I41/a CaZnF4(001) on Pm-3m LaAlO3(100), fit 2 was studied in ML-r²SCAN+rVV10 with HSE06 band edges, where its VBM of CaZnF<sub>4</sub> relative to LaAlO<sub>3</sub> equals -2.80 eV.
Within ML-r²SCAN+rVV10 with HSE06 band edges, trigonal Rb<sub>2</sub>PtC<sub>2</sub> (10-10) on cubic barium stannate (100), fit 2 is found to have a VBM of Rb<sub>2</sub>PtC<sub>2</sub> relative to BaSnO<sub>3</sub> of 2.49 eV.